Estimated by a model fitted to DFT

estimated r²SCAN+rVV10 run on magnesium(0001)/nickel disilicide (110) (remark: this method has passed no lab check, and failed one on pairs that react) finished: ideal work of separation = 1.8 J/m²
estimated r²SCAN+rVV10 run on Fm-3m Cu(110) on P63/mmc AlTi4N3(0001) finished: ideal work of separation = 4.3 J/m²
estimated r²SCAN+rVV10 run on film of thorium mononitride (100) on LiPd(10-11) finished: ideal work of separation = 2.1 J/m²
estimated r²SCAN+rVV10 run on film of Bi2OS2(001) on calcium oxide (100) finished: ideal work of separation = 0.4 J/m²
estimated r²SCAN+rVV10 run on film of platinum digermanide (110) on Li2CeP2(10-11) (remark: this method failed a lab check: work of separation) finished: ideal work of separation = 1 J/m²
estimated r²SCAN+rVV10 run on film of YRh2(111) on silicon(100) (remark: this method failed a lab check: work of separation) finished: ideal work of separation = 3.9 J/m²
estimated r²SCAN+rVV10 run on film of Zr2Ni(211) on RbLuSe2(0001) (remark: this method failed a lab check: work of separation) finished: ideal work of separation = 0.3 J/m²
estimated r²SCAN+rVV10 run on film of SiGe(110) on zinc fluoride (110) finished: ideal work of separation = 1.2 J/m²